Output of a DFT surrogate

| formula | symmetry | case | functional | formation energy [eV] |
|---|---|---|---|---|
| MgTaV2O6 | P1 | neutral V vacancy, V-rich | ML-r2SCAN+U | 1.95 |
| Mo2 O9 Zn3 | P1̄, triclinic | neutral V_O defect, oxygen-rich environment | ML-r2SCAN | 4.11 |